Values estimated by a neural network for real and hypothetical materials (not calculations):

We ran ML-DFT-r2SCAN on LaPPd₃ (P4/nmm) and found that its shear modulus of elasticity is 46.5 GPa. When Ba2YCa2InO7 (P4/mmm) is calculated with ML-DFT-r2SCAN, the shear modulus of elasticity is 53 GPa. When FrNdW2O8 (C2/c) is calculated with ML-DFT-r2SCAN, the shear modulus of elasticity is 40.7 GPa. We ran ML-r2SCAN+rVV10 on La₂N (P-3m1) and found that its shear modulus of elasticity is 14.6 GPa. We ran ML-DFT-r2SCAN on MgIn2TiO6 (R3) and found that its shear modulus of elasticity is 75 GPa. We ran ML-DFT-r2SCAN on Al₂Cu₄TiZr (P4/mmm) and found that its shear modulus of elasticity is 60 GPa. When ordered MnTe₀.₇₅Se₀.₂₅ (R3m) is calculated with ML-r2SCAN+rVV10, the shear modulus of elasticity is 11.3 GPa. We ran ML-DFT-r2SCAN on CoNi₃ (P-6m2) and found that its shear modulus of elasticity is 95 GPa. We ran ML-DFT-r2SCAN on AcBi₂Na₃O₄S₂ (C2/m) and found that its shear modulus of elasticity is 28.3 GPa. When Zn2MnTa2O8 (C2/c) is calculated with ML-r2SCAN+U, the shear modulus of elasticity is 53 GPa. When Cs3AlN2 (P21/c) is calculated with ML-r2SCAN+rVV10, the shear modulus of elasticity is 8.5 GPa. We ran ML-DFT-r2SCAN on Mg₆Si₂Y (C2/m) and found that its shear modulus of elasticity is 31.1 GPa.